Actually the ML-estimated formation enthalpy of Ni4FeU (F-43m, cubic) is -0.37 eV per atom.